Neural-network predictions for materials that may not exist (not calculations)

When orthorhombic Cs$_{3}$PaS$_{4}$ (Cmmm, No. 65) is calculated with ML-r2SCAN+rVV10 shifted to the HSE06 gap, the direct optical absorption coefficient α at λ = 589 nm is 0 per μm.

We ran ML-DFT-r2SCAN on tetragonal Sc$_{2}$GaS$_{2}$ (P4/mbm, No. 127) and found that its imaginary part of the relative permittivity at 633 nm is 11.

We ran ML-DFT-r2SCAN on orthorhombic LaCeNb$_{2}$As$_{2}$ (Pnma, No. 62) and found that its ε″ (interband, 2 eV) is 19.

When monoclinic Y$_{2}$GeNbN$_{5}$ (P2$_{1}$, No. 4) is calculated with ML-r2SCAN shifted to the HSE06 gap, the direct optical absorption coefficient α at λ = 589 nm is 0 per μm.